These calculated values have been blurred a little, so none is exact.

Method: approximate HSE06; property: metastable E_CBM - E(2+/3+); structure: the Ga–C complex (Ga(Si)–C(O)) in alpha-quartz SiO2 (P3221) (remark: C_O–Ga_Si(+3) can rearrange into a lower defect; C_O–Ga_Si(+3) may not be converged; C_O–Ga_Si can rearrange into a lower defect; the host may rearrange around C_O–Ga_Si(+3)); value: 5.5 eV.
Within approximate HSE06, the metastable E_CBM - E(+/2+) for the La–La complex (La(Hf)–La(Hf)) in HfZrO4 (Pc, alloy in an ordered configuration) (remark: the host may rearrange around La_Hf–La_Hf(+2); La_Hf–La_Hf can rearrange into a lower defect) comes to 5.16 eV.
The predicted metastable E_CBM - E(2-/-) for the vacancy–Nb complex (V(Ti)–Nb(Ti)) in anatase TiO2, using approximate HSE06, is 1.2 eV.
The approximate HSE06 metastable E_CBM - E(+/2+) for the In–C complex (In(Ga)–C(O)) in β-Ga2O3 (remark: the host may rearrange around C_O–In_Ga(+2)) is 1.9 eV.
The approximate HSE06 prediction for the metastable E_CBM - E(+/2+) of a C atom occupying an O lattice site (C(O)) in corundum (Al2O3) is about 5.17 eV.
Our approximate HSE06 estimate of the metastable E_CBM - E(-/0) for the H–Si complex (H(i)–Si(N)) in beta-Si3N4 is about 0.94 eV.
Within approximate HSE06, the metastable E_CBM - E(0/+) for the Hf–Ga complex (Hf(Al)–Ga(Al)) in theta-Al2O3 (C2/m) comes to 0.68 eV.
If you need the metastable E_CBM - E(2-/-) for the N–N complex (N(O)–N(O)) in cubic Sc2O3 (Ia-3), approximate HSE06 gives about 3.1 eV.
